Estimates for ideal, clean interfaces

| crystal | theory | remark | work of separation [J m-2] |
|---|---|---|---|
| film of Fm-3m TaC(100) on Fm-3m YSb(100) | surrogate r²SCAN+rVV10 | - | 1.09 |
| Pm-3m AuZn(100) on Pnma Ir3Si4(100) | surrogate r²SCAN+rVV10 | - | 2.77 |
| film of C2/m Hf$_2$Te(001) on Fm-3m LaMg$_3$(100) | surrogate r²SCAN+rVV10 | - | 1.31 |
| brookite-structured TiO$_2$(001) covered by RuAl(110) | surrogate r²SCAN+rVV10 | this method failed a lab check: a work of adhesion's change between two substrates | 1.52 |
| film of R-3m Y$_2$C(0001) on Im-3m Cs(110) | surrogate r²SCAN+rVV10 | - | 0.5 |
| Pm-3m NbIr3(111) on P63/mmc AlTi4N3(0001) | surrogate r²SCAN+rVV10 | - | 5.85 |
| film of Pmmn Cu$_3$Al(001) on P4$_2$/mnm MoO$_2$(101) | surrogate r²SCAN+rVV10 | - | 2.08 |
| film of Im-3m Nb(111) on I-42m V$_3$S(101) | surrogate r²SCAN+rVV10 | - | 4.07 |